trigonal CaLaAg4 (space group P-3m1, #164) | ML-DFT (r2SCAN) | plasma frequency: 3.83 eV
orthorhombic Hf3Zr4Ga (space group Pmmm, #47) | ML-DFT (r2SCAN) | plasma frequency: 3.58 eV
tetragonal ZrCr2Ga2 (space group I4/mmm, #139) | ML-DFT (r2SCAN) | plasma frequency: 3.17 eV
tetragonal MgIrTi2C (space group P4/mmm, #123) | ML-DFT (r2SCAN) | plasma frequency: 3.86 eV
rhombohedral AlCr2TiN4 (space group R-3m, #166) | ML-r2SCAN, from the Fermi surface | mean plasma frequency: 2.79 eV
Os3Sn17 (space group Im-3) | ML-DFT (r2SCAN) | plasma frequency: 2.09 eV
Y8TiSnBi2Rh10 (space group P3m1) | ML-DFT (r2SCAN) | plasma frequency: 2.47 eV
orthorhombic V2Ga2FePt6Rh6 (space group Amm2, #38) | ML-DFT (r2SCAN) | plasma frequency: 2.97 eV